# Properties predicted by machine learning

Crystal	Space group	Case	Theory	Remark	Result
Cu2NbZr2Hf	P4mm	-	ML-r2SCAN meta-GGA	-	elastic modulus c66 48.0 GPa
thorium monosilicide (ThSi)	Cmcm	(010) slab	ML-r2SCAN meta-GGA	-	mean in-plane tensile surface stress 1.76 N/m
LaPd9Rh3	P-6m2	-	ML-r2SCAN meta-GGA	-	luminous transmittance of a 10 nm thick film 21.0 %
In2FeY6	P-62m	-	ML-r2SCAN meta-GGA	-	imaginary dielectric function ε2 (interband only) at 0.75 eV 36.9
ordered Mg0.5Cd0.5Cl2	P2_1/c	-	ML-r²SCAN+U and HSE06	-	frequency of the most intense IR-active phonon 253 cm-1
Mg[B(OH)4]Cl	P4/n	-	ML-r2SCAN meta-GGA	-	vibrational Helmholtz free energy at 50 K 170.5 meV per atom
AgPd5As2	Immm	-	ML-r2SCAN meta-GGA	-	ratio of absorption cross-section to particle volume for a small sphere suspended in water at wavelengths of 400 to 700 nm 21.1 μm²/μm³
Y3Ge7BPt5	P-6m2	-	ML-r2SCAN meta-GGA	-	imaginary dielectric function ε2 (interband only) at 0.5 eV 61
Nb5V4	I4/mmm	-	ML-r2SCAN meta-GGA	-	cohesive energy 5.63 eV atom⁻¹
Ti2CaO5	Cmcm	-	ML-r2SCAN meta-GGA	-	hole mass parallel to the c-axis 1.28 mₑ
Ag4MgP2O7F2	Imma	-	ML-r²SCAN+U shifted to the HSE06 gap	-	reciprocal dispersive power 36.4
ScGeS3	P2_1/c	-	ML-r²SCAN + SOC	-	Eg (r2SCAN+SOC) 1.85 eV
Hf5Y3As8	R-3m	-	ML-r2SCAN meta-GGA	-	reflectance R(λ_dip) 29.3 %
GaAu3Si	Cmcm	-	ML-r2SCAN meta-GGA	-	imaginary dielectric function ε2 (interband only) at 0.75 eV 43.3
Ni2Ag2MoPt14Au3	P-3m1	-	ML-r2SCAN meta-GGA	-	elastic modulus c33 298 GPa
KAlF4(001) (P4/mbm)/AlGaN2(010) (Pmc2_1) [wurtzite (10-10)] heterointerface	-	-	ML-r²SCAN+rVV10 with HSE06 band edges	-	CBO (KAlF4 − AlGaN2) 3.48 eV
NbLi4KO5(-112) surface	P-1	-	ML-r2SCAN meta-GGA	-	mean in-plane tensile surface stress 0.71 N/m
amorphous Si61Ba32Cu7 oxide	-	-	ML-r²SCAN+rVV10	a learned potential made the glass	average bond length 2.213 Å
Zn4Ni5	I4/mmm	-	ML-r2SCAN meta-GGA	-	Poisson ratio (ν) 0.327
ZnZrSr2TeP4	P3	-	ML-r²SCAN+rVV10	-	bulk modulus B 57 GPa
Rh6Al5Si	Immm	-	ML-r2SCAN meta-GGA	-	mean sound speed 3.78 km s⁻¹
La4Be4B4O20H8	P1	-	ML-r²SCAN+rVV10	-	ρ 4.37 g/cm^3
K2SnO2	I4/mmm	-	ML-r²SCAN+rVV10 shifted to the HSE06 gap	-	optical anisotropy Δn (589 nm) 0.26
C13H12Cl2Se2OZn	P-1	-	ML-r²SCAN + SOC	-	conduction-band spin-splitting coefficient α 0.0000 eV Å